Q: What does ML-PBEsol with spin–orbit coupling give for LaPtIn in P-62m?
A: The resistivity at 300 K is 69 μΩ cm.

Q: What does ML-r2SCAN with hybrid band edges give for Al0.9Ba0.1O1.05As0.26 in contact with 4H-SiC (remark: a learned potential made the glass; this method failed a lab check)?
A: The electron barrier is 0.67 eV.

Q: What does ML-HSE give for interstitial N in KBN2H6 in P21 (remark: further charges may be stable)?
A: The transition level above valence band (0/-1) is 3.20 eV.

Q: What does ML-r2SCAN+rVV10 give for amorphous In7Te93 (remark: a learned potential made the glass)?
A: The formation energy is 0.05 eV/atom.

Task: estimate the ML-r2SCAN+rVV10 result for Li3Mg in Pmm2, #25.
Answer: shear modulus 8.7 GPa

Task: estimate the ML-r2SCAN+U and HSE06 result for Cs4Ni3O5(O2) in C2/m.
Answer: electronic permittivity 3.40

Task: estimate the ML-HSE result for H5InSr in Pna2_1, #33.
Answer: energy of formation -0.18 eV per atom

Task: estimate the ML-r²SCAN result for glassy (Al2O3)0.351(ZnO)0.27(HfO2)0.23(SiO2)0.149 (remark: a learned potential made the glass).
Answer: static dielectric constant 10.5

Task: estimate the ML-r²SCAN result for Li2Sr2HfSe5 in C2/m.
Answer: estimated band gap 1.14 eV

Q: What does ML-r2SCAN+U give for Cu4Gd7InO16 in P2/m, #10?
A: The energy of formation is -2.77 eV per atom.

Q: What does ML-r²SCAN give for the (150) facet of RaRb in Cmcm, #63?
A: The surface energy is 0.15 J/m².

Task: estimate the ML model of a dielectric-dependent hybrid with spin–orbit coupling result for the CaxPb1−xTiO3 (x = 0.5)/KTaO3 heterojunction grown on LaAlO3(001) (remark: this method failed a lab check).
Answer: hole barrier from the first layer into the second 1.74 eV

Q: What does ML-HSE06 with spin–orbit coupling give for the InxGa1−xAs (x = 0.8125)/GaP1−xSbx (x = 0.4375) heterojunction grown on InP(001) (remark: this method failed a lab check)?
A: The hole barrier from the first layer into the second is -0.19 eV.

Q: What does ML-r²SCAN give for Ag as a dilute alloying solute in V in P6_3/mmc, #194?
A: The heat of solution from its element is 0.98 eV.

Q: What does ML-r2SCAN+U give for Na3Dy4Zn24NiO32 in R3 (remark: 4f levels left out)?
A: The estimated band gap is 0.81 eV.

Q: What does ML-r2SCAN+rVV10 with HSE06 band edges give for the tetragonal HfGeO4(001)/cubic BeTe(110) heterojunction, lattice match 2?
A: The valence offset (film less substrate) is -4.20 eV.

Task: estimate the ML-r2SCAN+rVV10 with HSE06 band edges result for the Rh(111)–CaSnO3(001) interface.
Answer: electron barrier 1.06 eV

Q: What does ML-r2SCAN+rVV10 give for CdGeO6Te in P312, #149?
A: The shear modulus is 62 GPa.

Q: What does ML-r2SCAN+rVV10 give for La6Sb2Te3S in C2/m?
A: The bulk modulus is 62 GPa.

Task: estimate the ML-r²SCAN result for MgRhSr in P-62m, #189.
Answer: resistivity at 300 K 27.1 μΩ cm

Q: What does ML-r²SCAN give for a dilute Ge solute in Pd in Fm-3m?
A: The heat of solution from its element is -1.45 eV.

Q: What does ML-r²SCAN give for ScGa on AlP(001)?
A: The interface energy is -0.27 J/m².

Task: estimate the ML-r²SCAN result for Ni3O9P4 in C2/c, #15.
Answer: bulk modulus 60 GPa

Q: What does ML-r2SCAN+rVV10 give for AgBiTe3 in R-3m, #166?
A: The estimated band gap is 0.00 eV.